ML estimates for real and hypothetical materials (not first-principles results):

## In<sub>2</sub>Ag<sub>3</sub>Rh<sub>3</sub> [Pmmm]
ML-r²SCAN results
E<sub>form</sub>: -0.1 eV atom⁻¹

## melt-quenched amorphous GaSbSe (atomic ratio Ga:Sb:Se = 34:34:32)
ML-r2SCAN+rVV10 results
remark: a learned potential made the glass
dens.: 5.4 g/cc

## V<sub>6</sub>Si<sub>5</sub>(010) [Ibam]/AlF<sub>3</sub>(01-12) [R-3c] junction, fit 4
ML-r2SCAN+rVV10 results
remark: this method failed a lab check
separation work: 0.7 J/m2

## melt-quenched amorphous NiBTe (atomic ratio Ni:B:Te = 14:22:64)
ML-r2SCAN+rVV10 results
remark: a learned potential made the glass
energy of formation: 0.0 eV atom⁻¹